ML estimates for known or invented materials (not calculations).

We ran ML-r²SCAN on AgInZn4Mg4S10 [#63] and found that its εs is 10.6.
We ran ML-r²SCAN+U and HSE06 on CoB4O7 [P21/m] and found that its εs is 8.8.
When Ruddlesden–Popper FeSr2O3F is calculated with ML-r²SCAN+U and HSE06, the εs is 16.7.
When Sc4ZnSn3O12 [P-1] is calculated with ML-r²SCAN+U and HSE06, the εs is 23.1.
When Mo7NbBa24O48 [#1] is calculated with ML-GGA-PBEsol, the εs is 26.2.
When Ga4FeLiO8 [#10] is calculated with ML-HSE, the εs is 13.8.
We ran ML-r²SCAN on Pb2O3 [R-3] and found that its εs is 13.4.
We ran ML-r²SCAN on Ta3NbVSb3O20 [R-3] and found that its εs is 36.4.
When GaInAlF6 [#5] is calculated with ML-r²SCAN+U and HSE06, the εs is 14.2.
When TaSbO5 [#9] is calculated with ML-r²SCANh, the εs is 17.9.
We ran ML-r²SCAN on CaBa3KH9 [#221] and found that its εs is 12.4.
When B5V2O12 [#5] is calculated with ML-PBEsol+U, the εs is 8.4.
We ran ML-r²SCAN on V2ScAgO7 [#5] and found that its εs is 14.5.
When SrIn2N2 [P63/mmc] is calculated with ML-r²SCAN, the εs is 17.1.
When Ca2Sr3As2O2 [#166] is calculated with ML-r²SCAN and r²SCAN+rVV10, the εs is 18.6.
When neodymium disilicate (Nd2Si2O7) [#92] is calculated with ML-r²SCAN, the εs is 10.7.
We ran ML-PBEsol+U on CoAl2BO6 [Pnma] and found that its εs is 9.8.
When PtCe4O9 [#69] is calculated with ML-r²SCANh, the εs is 28.3.
We ran ML-r²SCAN on ScRhO3 [#167] and found that its εs is 17.1.
When SnZr2Y2Ge2O13 [#149] is calculated with ML-r²SCAN, the εs is 17.4.
We ran ML-r²SCAN on TiRhYO5 [#55] and found that its εs is 22.1.
We ran ML-r²SCAN on Be3MgSe2S2 [#156] and found that its εs is 7.5.
We ran ML-r²SCAN on CrB6O12 [R-3] and found that its εs is 8.1.
We ran ML-r²SCAN on VTi4Mg4Gd8O24 [#1] and found that its εs is 19.5.
When BaSr2Be3H8C6S4 [#140] is calculated with ML-r²SCANh, the εs is 8.6.
When Sn2MnSe2S4 [#160] is calculated with ML-PBEsol+U, the εs is 17.8.
We ran ML-r²SCAN on SnAg2BaF8 [#10] and found that its εs is 8.4.
When TlTiRbS3 [#14] is calculated with ML-r²SCAN and r²SCAN+rVV10, the εs is 14.0.
When Tl3CsBr6 [#14] is calculated with ML-r²SCAN+D4, the εs is 12.9.
When ZnNp2O6 [P42/mnm] is calculated with ML-HSE, the εs is 19.4.
We ran ML-r²SCAN+U+rVV10 and HSE06 on LiMnBr3 [P63cm] and found that its εs is 7.7.
When Tl2Pr4Te3O18 [#156] is calculated with ML-r²SCANh, the εs is 14.8.